| Formula | Space group | Case | Theory | Remark | Result |
|---|---|---|---|---|---|
| C2221 Y3TaO7(010) on Pnma GeS(100) | - | - | ML-r²SCAN+rVV10 | this method failed a lab check | work of separation 0.60 J/m² |
| MgNb₂O₆(100) (Pbcn) on a RbCl(100) (Fm3̄m) substrate | - | - | ML-r²SCAN+rVV10 with HSE06 band edges | - | valence offset (film less substrate) 0.23 eV |
| Co₉Zn₃Sc₂Ge₆B₆ | Cmm2, #35 | - | ML-DFT-r2SCAN | - | energy of formation -0.27 eV/atom |
| Tl2LaPt9 | R-3m | - | ML-DFT-r2SCAN | - | plasma frequency 3.36 eV |
| Ga–Se glass (13 at.% Ga and 87 at.% Se) | - | - | ML-r²SCAN+D3 | a learned potential made the glass | estimated gap without tail states 1.35 eV |
| InAu₆Zn₂ | C2/m, #12 | - | ML-DFT-r2SCAN | - | shear modulus 18.7 GPa |
| ML BiOBr/Nb₂CS₂ | - | - | ML-r²SCAN+rVV10 | - | unrelaxed work of separation 0.25 J/m² |
| Zn₀.₈₇₅Mg₀.₁₂₅Se₀.₉₃₇₅Te₀.₀₆₂₅/Al₀.₈₇₅Ga₀.₁₂₅As₀.₈₇₅P₀.₀₆₂₅Sb₀.₀₆₂₅ heterojunction, pseudomorphic on AlAs₀.₄₃₇₅P₀.₅₆₂₅(001) | - | - | ML-HSE06+SOC | this method failed a lab check | electron barrier from the first layer into the second -0.02 eV |
| amorphous Si63Ti37 oxynitride with 23% N | - | - | an ML model of a learned potential | - | density 2.98 g/cm³ |
| Li₂Cs₂SbH₃S₆ | P1, #1 | - | ML-r²SCAN+rVV10 | - | mean electron mass 1.25 m_e |
| ML Sb₂Te₃/TaSe₂ | - | - | ML-r²SCAN+rVV10 with HSE06 band edges | this method failed a lab check | electron barrier 0.56 eV |
| Sr-terminated SrSnO₃(010) with an Ag(001) overlayer | - | - | ML-r²SCAN+rVV10 | this method failed a lab check | work of separation 0.70 J/m² |
| Cd₂HgTe₃ | Imm2, #44 | - | ML-DFT-r2SCAN | - | energy of formation -0.44 eV/atom |
| Ca₂AsBr | I4̄2d, #122 | - | ML-r²SCAN+rVV10 | - | energy of formation -1.61 eV/atom |
| LaNa₁₀Si₁₃ | I4̄3m, #217 | - | ML-DFT-r2SCAN | - | hole mass 1.77 m_e |
| Ag₂Mg₄Y | Cmmm, #65 | - | ML-DFT-r2SCAN | - | estimated band gap 0.00 eV |
| TlNi9As7 | P63mc | - | ML-DFT-r2SCAN | - | energy of formation -0.22 eV/atom |
| Sr in hcp Co at 400 K | - | - | ML-DFT-r2SCAN | - | free energy of segregation to grain boundaries -1.87 eV |
| Ga₂PdSm(110) slab | Cmcm, #63 | - | ML-DFT-r2SCAN | - | surface energy 1.25 J/m2 |
| amorphous Si54La39P7 oxide | - | - | ML-DFT-r2SCAN | a learned potential made the glass | static dielectric constant 11.2 |
| Y₂Si₂O₇(111) with an Au(111) overlayer | - | - | ML-r²SCAN+rVV10 | this method failed a lab check | work of separation 0.64 J/m² |
| RbLuSe₂(101̄1) (R3̄m) on a ZrO₂(110) (Pca2₁) substrate | - | - | ML-r²SCAN+rVV10 with HSE06 band edges | - | valence offset (film less substrate) 2.34 eV |
| NiLaF₅ | P3̄m1, #164 | - | ML-r²SCAN+U+rVV10 | - | estimated band gap 5.24 eV |
| Y2Zr2Cu2O | I4/mmm | neutral O vacancy, O-rich | ML-DFT-r2SCAN | - | defect formation energy 6.48 eV |